Q: What does ML-DFT-r2SCAN give for hexagonal YSi2?
A: The elastic constant C12 is 86 GPa.

Task: estimate the ML-DFT-r2SCAN result for Na3Sc2LaO6 in C2/m.
Answer: elastic constant C12 71 GPa

Q: What does ML-DFT-r2SCAN give for Sc2Ni3ZnAl4 in Pmm2?
A: The elastic constant C12 is 95 GPa.

Task: estimate the ML-DFT-r2SCAN result for Sc2VZr9 in P4/mmm.
Answer: elastic constant C12 63 GPa

Q: What does ML-DFT-r2SCAN give for Ti4GaNi3Ru6Rh in I-4?
A: The elastic constant C12 is 169 GPa.

Task: estimate the ML-DFT-r2SCAN result for TiCrAg in P4/nmm.
Answer: elastic constant C12 56 GPa

Task: estimate the ML-r2SCAN+rVV10 result for AgC10NF14 in P-1.
Answer: elastic constant C12 12 GPa

Q: What does ML-DFT-r2SCAN give for Y6Mn10CoB8 in P-1?
A: The elastic constant C12 is 50 GPa.

Q: What does ML-DFT-r2SCAN give for Mn6ScAu5 in Immm?
A: The elastic constant C12 is 99 GPa.

Task: estimate the ML-DFT-r2SCAN result for Sc3NiSi3 in C2/m.
Answer: elastic constant C12 74 GPa

Q: What does ML-DFT-r2SCAN give for Sr3LaAs2Te in C2?
A: The elastic constant C12 is 23 GPa.

Q: What does ML-r2SCAN+rVV10 give for DyHg3PoBi6Pt3 in Amm2?
A: The elastic constant C12 is 53 GPa.

Task: estimate the ML-r2SCAN+rVV10 result for PtGa in R-3m.
Answer: elastic constant C12 140 GPa

Q: What does ML-r2SCAN+U+rVV10 give for V2O5 in Pmmn?
A: The elastic constant C12 is 59 GPa.

Task: estimate the ML-DFT-r2SCAN result for Ge3Fe3Au2 in Pmmm.
Answer: elastic constant C12 87 GPa

Q: What does ML-DFT-r2SCAN give for ScRuAl5 in P4/mmm?
A: The elastic constant C12 is 34 GPa.